Predictions of a model fitted to DFT (not calculations).

ML-DFT-r2SCAN run on Pt5Ga3/3C-SiC(110) interface finished: interfacial energy = 1.05 J/m^2
ML-r²SCAN on a learned potential's paths run on Ag2MgSiS4 (Pmn2_1), migration of the silver interstitial, ion charge: 1, path: the easiest finished: E_mig = 0.15 eV
ML-r²SCAN+rVV10 run on GeNb2O7 (P4_2/mmc) finished: estimated bandgap = 1.82 eV
ML-DFT-r2SCAN run on SrCa7Mo4N12 (P-1) finished: electron effective mass m* = 1.81 m_e
ML-r²SCAN+rVV10 run on NaBaP (P-62m) finished: electron effective mass m* = 0.38 m_e
ML-DFT-r2SCAN run on a-HfO2–crystalline MoWC2 interface, interfacial oxygen 4.5 nm⁻² (remark: a learned potential made the glass; this method failed a lab check) finished: gate electrode EWF = 4.55 eV
ML-DFT-r2SCAN run on ScRhCd (P-62m) finished: resistivity ρ at 300 K = 39.2 micro-ohm cm
ML-PBEsol+U run on Ba4Fe2Ag4H3F21 (P21) finished: optical dielectric constant = 2.94
ML-HSE06+D3 run on Ca2Hg5Cu5O10(OH)2Cl2 (R3m) finished: E_form = -0.99 eV/atom
ML-DFT-r2SCAN run on Mn2Mg4AlSn (R-3m), (10-17) surface finished: E_surf = 0.89 J/m^2
ML-r²SCAN+rVV10 run on two-layer PdTe2O8 slab (remark: this method failed a lab check) finished: ideal work of separation = 0.483 J/m^2
ML-DFT-r2SCAN run on a-In0.62Nb0.38O1.88 (remark: a learned potential made the glass) finished: total dielectric constant (electronic + ionic) = 19.4
ML-DFT-r2SCAN run on a-SiO2–Al3Be interface (remark: a learned potential made the glass; this method failed a lab check) finished: gate electrode EWF = 3.84 eV
ML-HSE06 with spin–orbit coupling run on AlSb/InAs0.6875P0.3125 on InAs(110) (remark: this method failed a lab check) finished: valence-band offset (AlSb minus InAs0.6875P0.3125) = 0.36 eV
ML-r²SCAN+rVV10 with HSE06 band edges run on P6/mmm YCu5(10-10) on I4/mmm CaO2(001) (remark: this method failed a lab check) finished: electron injection barrier = 2.22 eV
ML-DFT-r2SCAN run on Li3LaTi2Nb2O12 (R3) (remark: without LO-TO splitting) finished: highest optical phonon frequency at Γ = 862 1/cm